NiCoSn intermetallic [R-3m] was studied in ML-r2SCAN meta-GGA, where its shear elastic modulus equals 49 GPa.